Estimated by a model fitted to DFT

ordered Hf$_{0.5}$Zr$_{0.5}$O$_2$ (Pc, monoclinic), antimony–fluorine defect pair (Sb$_{\mathrm{Hf}}$–F$_{\mathrm{i}}$), ordered alloy
functional: ML-estimated HSE06
pair binding energy for Sb$_{\mathrm{Hf}}$[+] + F$_{\mathrm{i}}$[+] -> (Sb$_{\mathrm{Hf}}$–F$_{\mathrm{i}}$)[2+] (positive if bound): -0.16 eV

zinc-blende cadmium telluride, aluminum–oxygen defect pair (Al$_{\mathrm{Cd}}$–O$_{\mathrm{Te}}$)
functional: ML-predicted HSE06
pair binding energy for Al$_{\mathrm{Cd}}$[+] + O$_{\mathrm{Te}}$[0] -> (Al$_{\mathrm{Cd}}$–O$_{\mathrm{Te}}$)[+] (positive if bound): 0.17 eV

wurtzite aluminum nitride, magnesium–phosphorus defect pair (Mg$_{\mathrm{Al}}$–P$_{\mathrm{Al}}$)
functional: estimated HSE06
pair binding energy for Mg$_{\mathrm{Al}}$[-] + P$_{\mathrm{Al}}$[2-] -> (Mg$_{\mathrm{Al}}$–P$_{\mathrm{Al}}$)[3-] (positive if bound): -0.63 eV

cubic Sc2O3 (Ia-3), S on O's site next to Si on O's site
functional: ML-HSE06
pair binding energy for S$_{\mathrm{O}}$[0] + Si$_{\mathrm{O}}$[0] -> (S$_{\mathrm{O}}$–Si$_{\mathrm{O}}$)[0] (positive if bound): 1.13 eV

ZrSiO$_4$ (zirconium silicate) (I4$_1$/amd, tetragonal), manganese–sulfur defect pair (Mn$_{\mathrm{Si}}$–S$_{\mathrm{O}}$)
functional: surrogate HSE06
pair binding energy for Mn$_{\mathrm{Si}}$[0] + S$_{\mathrm{O}}$[0] -> (Mn$_{\mathrm{Si}}$–S$_{\mathrm{O}}$)[0] (positive if bound): 0.75 eV

sinoite (disilicon dinitride oxide), carbon–hydrogen defect pair (C$_{\mathrm{O}}$–H$_{\mathrm{i}}$)
functional: ML-HSE06
pair binding energy for C$_{\mathrm{O}}$[2-] + H$_{\mathrm{i}}$[-] -> (C$_{\mathrm{O}}$–H$_{\mathrm{i}}$)[3-] (positive if bound): -0.94 eV

2H-molybdenum disulfide (P6$_3$/mmc, hexagonal), lithium–silicon defect pair (Li$_{\mathrm{Mo}}$–Si$_{\mathrm{Mo}}$)
functional: ML-HSE06
remark: shallow levels aren't counted
(2-/3-) triple acceptor level below the conduction band: 0.29 eV

InGaZnO$_4$ (IGZO) (P2/m, monoclinic), niobium–fluorine defect pair (Nb$_{\mathrm{Ga}}$–F$_{\mathrm{i}}$), ordered alloy
functional: ML-HSE06
pair binding energy for n-type limit, E$_F$ = E$_c$ (positive if bound): 0.98 eV

diamond cubic silicon, lanthanum–iron defect pair (La$_{\mathrm{Si}}$–Fe$_{\mathrm{i}}$)
functional: ML-HSE06
pair binding energy for La$_{\mathrm{Si}}$[+] + Fe$_{\mathrm{i}}$[+] -> (La$_{\mathrm{Si}}$–Fe$_{\mathrm{i}}$)[2+] (positive if bound): 0.55 eV

HfO2 (Pca21), Mg migration by the interstitial mechanism, polar orthorhombic, charge 0
functional: ML-estimated r²SCAN
migration barrier: 1.83 eV

4H-silicon carbide (P6$_3$mc, hexagonal), fluorine–ruthenium defect pair (F$_{\mathrm{C}}$–Ru$_{\mathrm{Si}}$)
functional: surrogate HSE06
pair binding energy for F$_{\mathrm{C}}$[+] + Ru$_{\mathrm{Si}}$[0] -> (F$_{\mathrm{C}}$–Ru$_{\mathrm{Si}}$)[+] (positive if bound): 1.44 eV

diamond-cubic Ge (Fd-3m), Bi on Ge's site next to interstitial Ni
functional: estimated HSE06
pair binding energy for n-type limit, E$_F$ = E$_c$ (positive if bound): -0.1 eV

bcc tantalum, migration of the Sr$_{\mathrm{Ta}}$–V$_{\mathrm{Ta}}$ pair
functional: estimated r²SCAN
migration barrier: 1.34 eV

α-quartz silica, bromine–hydrogen defect pair (Br$_{\mathrm{O}}$–H$_{\mathrm{i}}$)
functional: ML-HSE06
remark: shallow levels aren't counted
(2+/0) transition level above the valence band: 3.31 eV

α-tin monoxide, indium–indium defect pair (In$_{\mathrm{Sn}}$–In$_{\mathrm{Sn}}$)
functional: surrogate HSE06
remark: shallow levels aren't counted
(-/2-) double acceptor level above the valence band: 0.27 eV

hexagonal gallium nitride, carbon–cobalt defect pair (C$_{\mathrm{N}}$–Co$_{\mathrm{i}}$)
functional: ML-HSE06
pair binding energy for C$_{\mathrm{N}}$[-] + Co$_{\mathrm{i}}$[+] -> (C$_{\mathrm{N}}$–Co$_{\mathrm{i}}$)[0] (positive if bound): 0.88 eV

rhombohedral lanthanum aluminate (R$\bar{3}$c, rhombohedral), complex formed by a beryllium-on-lanthanum substitution and interstitial vanadium
functional: ML-predicted HSE06
remark: shallow levels aren't counted
(2+/+) double donor level above the valence band: 2.73 eV

YF3 (Pnma), Sr migration by the interstitial mechanism, orthorhombic, charge +2
functional: ML-predicted r²SCAN
migration barrier: 1.79 eV

C (carbon) (Fd$\bar{3}$m, cubic), sulfur–zinc defect pair (S$_{\mathrm{C}}$–Zn$_{\mathrm{C}}$)
functional: surrogate HSE06
pair binding energy for p-type limit, E$_F$ = E$_v$ (positive if bound): 1.39 eV

sapphire (alumina), cobalt–oxygen defect pair (Co$_{\mathrm{i}}$–O$_{\mathrm{i}}$)
functional: estimated HSE06
pair binding energy for neutral defects (positive if bound): 4.13 eV

zinc-blende Si$_{0.5}$Ge$_{0.5}$ (F$\bar{4}$3m, cubic), phosphorus–sulfur defect pair (P$_{\mathrm{Ge}}$–S$_{\mathrm{Ge}}$), ordered alloy
functional: surrogate HSE06
pair binding energy for P$_{\mathrm{Ge}}$[+] + S$_{\mathrm{Ge}}$[0] + e⁻ -> (P$_{\mathrm{Ge}}$–S$_{\mathrm{Ge}}$)[0] (positive if bound): 0.46 eV

zinc-blende gallium phosphide, interstitial bromine diffusion, q=+3
functional: estimated r²SCAN
migration barrier: 1.7 eV

zircon-type hafnium silicate, lanthanum–tantalum defect pair (La$_{\mathrm{Hf}}$–Ta$_{\mathrm{Hf}}$)
functional: ML-estimated HSE06
remark: shallow levels aren't counted
(+/0) donor level above the valence band: 0.27 eV

monoclinic ZrO2 (P21/c), S on O's site next to interstitial O
functional: ML-HSE06
remark: shallow levels aren't counted
(0/2-) transition level above the valence band: 3.01 eV